# Surrogate-model predictions for possibly hypothetical materials

[ML-DFT (r2SCAN)] orthorhombic Au2ZnPd3 in Cmmm: product of electrical resistivity ρ and carrier mean free path λ = 14 ×10⁻¹⁶ Ω m²
[ML-DFT (r2SCAN)] cubic Ca7ZnInSi4Au6 in Fm-3m: imaginary dielectric function ε2 (interband only) at 0.5 eV = 41
[ML-DFT (r2SCAN)] trigonal Al3IrMo in P-3m1: reflectivity (633 nm) = 47 %
[ML-r²SCAN+rVV10 with HSE06 band edges] tetragonal SrO2(001) contacted by cubic LaPb3(110) (remark: this method failed a lab check): p-SBH = 2.9 eV
[ML-DFT (r2SCAN)] tetragonal Zr3Ge2 in P4/mbm: average acoustic velocity = 3.9 km s⁻¹
[ML-DFT (r2SCAN)] tetragonal AlZnAgTi in I-4m2: imaginary part of the relative permittivity at 633 nm = 16
[ML-r²SCAN shifted to the HSE06 gap] cubic Al3Cr2Y3O12 in Ia-3d: photon energy at which the direct absorption coefficient reaches 1 μm⁻¹ = 5.3 eV
[ML-r²SCAN + SOC] triclinic Mo3U3Rb4O20 in P1: magnitude of the conduction-band spin splitting = 18 meV
[ML-DFT (r2SCAN)] orthorhombic ZnCr5V6 in Immm: single-crystal elastic constant C44 = 50 GPa
[ML-hybrid DFT (HSE06)] orthorhombic BeGeSb2 in Pna2_1, carbon incorporated on the antimony sublattice (C_Sb) (remark: further charges may be stable): (0/−1) acceptor level below the conduction band = 0.7 eV
[ML-DFT (r2SCAN)] hexagonal Sn2Eu in P6/mmm: lowest plasmon energy = 13 eV
[ML-DFT (r2SCAN)] Sr2IrB10 in Pbam: visible light transmission (VLT) through a 10 nm film = 39 %